- SrTi5V3P2O22 (space group Cm): ML-r²SCAN+U (remark: without LO-TO splitting) maximum zone-center phonon frequency (no LO-TO splitting) 1066 cm-1
- Sr2GaTaO6 (space group I4/m), Ho on Sr's site: ML-HSE (remark: further charges may be stable; 4f levels left out) E(+/0) - E$_{VBM}$ 4.89 eV
- Ba$_2$CaAg$_2$S$_4$ (space group C2/m, #12): ML-r²SCAN+rVV10 CBM effective mass 0.47 mₑ
- HfCu$_7$AsSe$_4$O$_4$(110) surface (space group Pmm2, #25): ML-r²SCAN surface energy per unit area 0.36 J/m2
- Ta$_2$Be$_3$Zn (space group P6$_3$/mmc, #194): ML-r²SCAN+rVV10 formation enthalpy -0.23 eV atom⁻¹
- Sc$_{0.73}$Si$_{0.2}$Al$_{0.07}$O$_{1.6}$ glass: ML-r²SCAN with HSE06's shift (remark: a learned potential made the glass; this method failed a lab check) estimated E$_g$ (Tauc) 5.70 eV
- P63/mmc Nd(0001) on P-3m1 Ag2BaS2(0001): ML-r²SCAN+rVV10 with HSE06 band edges (remark: this method failed a lab check; 4f levels left out) Schottky barrier Φ$_n$ 0.03 eV
- KRbNa2Si8O18 (space group P63): ML-HSE estimated electronic band gap 6.58 eV